{"compound": "glassy Ti–Mg–O (29.1 at.% Ti, 6.4 at.% Mg and 64.5 at.% O)", "method": "an ML model of a learned potential", "mass per unit volume [g cm⁻³]": 4.26}
{"compound": "tetragonal MgBe2Ag2SnS6", "space_group": "P-4", "system": "point defect Al_{Sn}, growth conditions giving the lowest defect formation energy", "method": "ML-r²SCAN+rVV10 with HSE06 band edges", "remark": "further charges may be stable", "formation energy for EF in the middle of the band gap [eV]": 0.07}
{"compound": "orthorhombic Rh-Ga-Sn compound RhGaSn(010) surface", "space_group": "Pnma", "method": "an ML model of the study of adsorption in HSE06+D4 (starting from r²SCAN's structures)", "S adsorption energy (HSE06+D4) [eV]": -1.00}
{"compound": "largely disordered Sr on amorphous Al2O3", "method": "ML-r2SCAN meta-GGA", "remark": "a learned potential made the glass", "unrelaxed work of separation [J/m^2]": 2.88}